Machine-learning estimates, not calculations

- zirconia (space group P42/nmc, #137), migration of the tungsten interstitial, tetragonal, +2 charge state: estimated DFT (r2SCAN) migration barrier 2.07 eV
- HfSiO4 (space group I41/amd), K on Si's site next to a vacancy of Si: surrogate hybrid DFT (HSE06) complex binding energy (K_Si′′ + V_Si′′′ → (K_Si-V_Si)′′′′′, energy released on pairing) 0.6 eV
- IGZO (space group P2/m, #10), K_In-Cd_Ga, ordered alloy structure: ML-predicted hybrid DFT (HSE06) complex binding energy (Cd_Ga× + K_In× → (Cd_Ga-K_In)×, energy released on pairing) 0.34 eV
- baddeleyite-type hafnium oxide, Hf_i-Mn_Hf: ML-estimated hybrid DFT (HSE06) (remark: shallow levels aren't counted) ε(4+/3+) − Ev 0.48 eV
- gallium phosphide (space group F-43m, #216), migration of the palladium interstitial, zinc-blende, neutral: estimated hybrid DFT (HSE06) migration barrier 0.46 eV
- zinc-blende SiGe (space group F-43m), Na on Si's site next to a vacancy of Ge, an ordered alloy: ML-predicted hybrid DFT (HSE06) (remark: shallow levels aren't counted) ε(1−/2−) − Ev 0.75 eV
- bixbyite indium oxide (space group Ia-3, #206), Ti_In-N_O: ML-hybrid DFT (HSE06) complex binding energy (N_O•• + Ti_In• → (N_O-Ti_In)•••, energy released on pairing) -0.14 eV
- titanium dioxide (space group I41/amd, #141), migration of the silicon interstitial, anatase, +2 charge state: ML-estimated DFT (r2SCAN) migration barrier 1.21 eV
- β-silicon nitride, Mn_i-N_Si: ML-predicted hybrid DFT (HSE06) complex binding energy (N_Si′′′ + Mn_i× → (N_Si-Mn_i)′′′, energy released on pairing) 4.29 eV
- diamond cubic silicon, Se_Si-Pd_Si: ML-estimated hybrid DFT (HSE06) (remark: shallow levels aren't counted) ε(2+/1+) − Ev 0.26 eV
- α-quartz silica (space group P3221, #154), F_i-V_Si: ML-hybrid DFT (HSE06) complex binding energy (neutral pair from neutral constituents, energy released on pairing) 2.23 eV
- wurtzite gallium nitride, O_i-Sc_Ga: surrogate hybrid DFT (HSE06) (remark: shallow levels aren't counted) ε(1+/0) − Ev 0.32 eV